According to ML-r2SCAN+rVV10, amorphous (Ta2O5)0.387(ZrO2)0.409(SiO2)0.131(Lu2O3)0.073 (remark: a learned potential made the glass) has a Young modulus of 100 GPa.
According to ML-r2SCAN with HSE06 band edges, a Re2P/3C-SiC(001) stack (remark: this method failed a lab check) has a φBn of 0.47 eV.
At the ML-r2SCAN+rVV10 level, amorphous Hf37Fe34Si29 oxide (remark: a learned potential made the glass) shows a ΔE_form of -3.03 eV per atom.
According to ML-r2SCAN+rVV10, a Re(0001) coating on YAlO3(010) (orthorhombic perovskite type) (remark: this method failed a lab check) has a W_sep of 2.23 J m-2.
According to ML-DFT-r2SCAN, tetragonal O15 Rb4 U5 in P4/mmm, #123 has a valence-band hole effective mass of 30.5 m_0.
According to an ML model of a dielectric-dependent hybrid+SOC, the β-(Al0.375Ga0.625)2O3/β-(In0.125Ga0.875)2O3 heterojunction on β-Al1.25In0.25Ga0.5O3(001) (remark: this method failed a lab check) has a valence band offset ΔEv (positive if lower in β-In0.25Ga1.75O3) of -0.09 eV.
According to ML-r2SCAN with HSE06 band edges, the point defect Zr_Nb in trigonal Ba1 Nb1 O6 Sb1 in P-31c, #163 (at the chemical potential limit most favorable to the defect) (remark: further charges may be stable) has a formation energy ΔEf with the Fermi level at the center of the bandgap of 0.53 eV.
At the ML-DFT-HSE06 level, Si on Sb's site in K2AgSb in Cmcm (remark: further charges may be stable) shows a charge-state transition level (0/-) referenced to the VBM of 1.07 eV.
According to ML-DFT-HSE06, the (110) face of tetragonal Cu1 Fe1 O2 in P-421m, #113 (from the bulk band edges) has an ionization energy of 6.17 eV.
At the ML-DFT-r2SCAN level, trigonal Ag2 Li1 Sb2 Sc1 in P-3m1, #164 shows a predicted VBM–CBM gap of 0.00 eV.
According to ML-DFT-r2SCAN, a RhGe/GaN(10-10) stack has an interfacial energy γ of 1.75 J m-2.
At the ML-DFT-r2SCAN level, orthorhombic Mg8 Pd1 Pt2 in Immm, #71 shows a predicted VBM–CBM gap of 0.00 eV.
According to ML-DFT-r2SCAN, β-Zr2N2S has a valence-band hole effective mass of 0.56 m_0.
At the ML-DFT-r2SCAN level, triclinic C4H4O3N2 in P-1, #2 shows a κL (avg., isotopically pure, 300 K, r2SCAN-BTE) of 2.13 W m⁻¹ K⁻¹.
According to ML-r2SCAN+rVV10, cubic IrP3(100) covered by orthorhombic PtSi(100) (remark: this method failed a lab check) has a W_sep of 2.31 J m-2.
According to ML-DFT-r2SCAN, orthorhombic Ga1 Ni2 Tm2 in Immm, #71 has a G of 41.4 GPa.
At the ML-r2SCAN+rVV10 level, a Ti2CCl2 contact to ZrS3 monolayer shows an unrelaxed work of adhesion of 0.28 J m-2.
According to ML-r2SCAN+rVV10, hexagonal Cr2AlC(0001) covered by hexagonal MgTe(10-10) (remark: this method failed a lab check) has a W_sep of 2.04 J m-2.
According to ML-GW (G₀W₀@r2SCAN), tetragonal Ag1 Cu1 Ga1 S3 in I-4m2, #119 has a predicted VBM–CBM gap of 0.28 eV.
According to ML-r2SCAN+U+rVV10, the (110) face of tetragonal Bi1 Ga1 O4 in I41md, #109 has a surface energy γ of 1.19 J m-2.
According to ML-r2SCAN with HSE06 band edges, the point defect V_Zn in tetragonal K1 P3 Zn4 in P4/mmm, #123 (remark: further charges may be stable) has a charge-state transition level (0/-) referenced to the VBM of 0.02 eV.
According to ML-r2SCAN+U, orthorhombic Cd1 Dy2 O5 Sr1 in Pnma, #62 (remark: without LO-TO splitting) has a maximum zone-center phonon frequency (no LO-TO splitting) of 608 cm^-1.
At the ML-r2SCAN with HSE06 band edges level, interstitial Bi in Bi2O3 in Ia-3 (remark: further charges may be stable) shows a charge-state transition level (+/0) referenced to the VBM of 2.47 eV.
According to ML-r2SCAN+U+rVV10, TiF4 in P21/c (at 300 K) has a lattice thermal conductivity without isotope scattering of 1.71 W m⁻¹ K⁻¹.
At the ML-r2SCAN+rVV10 with HSE06 band edges level, Fm-3m CaS(100) on F-43m ZnS(110) shows a valence band offset ΔEv (positive if lower in ZnS) of 0.08 eV.
According to ML-r2SCAN+rVV10, P-3m1 Co2AlSi2(01-11) on Fd-3m Si(100), fit 3 (remark: this method failed a lab check) has a W_sep of 2.46 J m-2.
At the ML-DFT-r2SCAN level, orthorhombic In1 Pr4 Sn3 Zn4 in Cmcm, #63 shows a resistivity ρ at 300 K of 66 μΩ·cm.
At the ML-DFT-r2SCAN level, the (100) surface of NbFeNi2 in I4/mmm shows a surface energy γ of 2.53 J m-2.
At the ML-r2SCAN+rVV10 with HSE06 band edges level, the point defect Ge_As in monoclinic As1 Si1 in C2/m, #12 (at the chemical potential limit most favorable to the defect) (remark: further charges may be stable) shows a formation energy ΔEf with the Fermi level at the center of the bandgap of 0.62 eV.
According to ML-DFT-r2SCAN, Sr2CuAu2 in C2/m has an orientation-averaged linear expansion coefficient α(300 K) of 17.2 ppm/K.
According to ML-DFT-r2SCAN, trigonal As1 Ba1 Na1 S3 in P-3, #147 has a valence-band hole effective mass of 2.43 m_0.
At the ML-r2SCAN with HSE06 band edges level, the point defect Sc_Ba in orthorhombic Ba1 C1 O3 in Pnma, #62 (at the chemical potential limit most favorable to the defect) (remark: further charges may be stable) shows a formation energy ΔEf with the Fermi level at the center of the bandgap of 1.35 eV.